Rough figures, taken from calculations and perturbed at random

{"formula": "MgO", "sg": "Fm-3m", "case": "Ti at a site normally held by Mg and a vacancy left by a missing O atom on neighbouring sites", "xc": "approximate HSE06", "energy released by the reaction Ti_Mg(+1) + v_O(0) → Ti_Mg–v_O(+1) [eV]": 0.46}
{"formula": "cubic Sc2O3", "sg": "Ia-3", "case": "vacancy on the scandium site next to a hydrogen atom at an interstitial site", "xc": "approximate HSE06", "binding energy evaluated at mid-gap [eV]": 2.07}
{"formula": "wurtzite AlN", "sg": "P63mc", "case": "1NN complex of the S_N substitutional defect with the S-on-N substitution", "xc": "approximate HSE06", "ε(+1/0) measured down from the conduction band edge [eV]": 0.58}
{"formula": "InGaZnO4", "sg": "P2/m", "case": "F_i-H_i pair, an ordered alloy", "xc": "approximate HSE06", "remark": "F_i–H_i(+2) is lower with its parts further apart; the host may rearrange around F_i–H_i(+2)", "depth of the +2/+1 level below the CBM [eV]": 3.1}
{"formula": "beta-Si3N4", "sg": "P63/m", "case": "C in place of one Si atom paired with a vacancy on the Si site", "xc": "approximate HSE06", "remark": "the host may rearrange around C_Si–v_Si(-2); C_Si–v_Si(-4) may not be converged; C_Si–v_Si can rearrange into a lower defect", "-2/-4 level relative to the VBM [eV]": 4.11}
{"formula": "4H-SiC", "case": "Si occupying one C site paired with an interstitial N atom at nearest-neighbour distance", "xc": "approximate HSE06", "remark": "Si_C–N_i(+3) can rearrange into a lower defect; Si_C–N_i can rearrange into a lower defect; N_i can rearrange into a lower defect", "complex binding energy, Si_C(+1) + N_i(+2) → Si_C–N_i(+3) [eV]": 2.85}
{"formula": "c-Si", "case": "complex of one Li atom in an interstitial position and substitutional Ge on the Si site at nearest-neighbour separation", "xc": "approximate HSE06", "equilibrium binding energy at the conduction band's bottom [eV]": -0.13}
{"formula": "hexagonal GaN", "case": "nearest-neighbour configuration of one Mn atom in place of a host Ga atom and one O atom in place of a host N atom", "xc": "approximate HSE06", "binding energy (positive if they attract) (Mn_Ga(0) + O_N(+1) → Mn_Ga–O_N(+1)) [eV]": 0.53}
{"formula": "2H-MoS2", "sg": "P63/mmc", "case": "vacancy of Mo next to a vacancy of S", "xc": "approximate HSE06", "remark": "v_Mo–v_S(-3) may not be converged", "pair binding energy at total charge -3 [eV]": 1.56}
{"formula": "monoclinic ZrO2", "case": "substitutional La on the Zr site next to a single O vacancy", "xc": "approximate HSE06", "binding energy with pair and constituents neutral [eV]": 4.42}
{"formula": "La2O3", "case": "Fe_int with charge +3, hexagonal, unpaired electrons: 5", "xc": "approximate HSE06", "remark": "The lowest form's or the saddle's largest moves, in the smaller cell and then in HSE06, add up to over 0.8 Å, so HSE06's value is less sure", "rate-limiting migration barrier (within the (0 0 1) plane) [eV]": 0.51}
{"formula": "HfSiO4", "sg": "I41/amd", "case": "+2 state of Pt on interstitial sites, zircon-type", "xc": "approximate r2SCAN", "diffusion barrier (along [0 0 1]) [eV]": 0.94}
{"formula": "zinc-blende GaP", "case": "sulfur at a phosphorus site beside cadmium in place of one gallium atom", "xc": "approximate HSE06", "binding energy (positive if they attract) (Fermi level at the valence band's top) [eV]": 0.4}
{"formula": "zinc-blende InP", "case": "S on P's site next to Sn on In's site", "xc": "approximate HSE06", "complex binding energy for total charge +2 [eV]": -0.47}
{"formula": "ZnO", "case": "Ge(i) carrying total charge +2, wurtzite", "xc": "approximate HSE06", "remark": "In r2SCAN a form with the displaced host atom further from the guest, or the host further rearranged, lies up to 0.3 eV below the lowest compact form", "rate-limiting migration barrier (within the (0 0 1) plane) [eV]": 0.95}
{"formula": "diamond", "case": "Ar in interstitial configuration [0]", "xc": "approximate r2SCAN", "remark": "At the highest saddle the closed shell isn't the lowest electronic state", "activation energy for migration (in all three dimensions) [eV]": 2.55}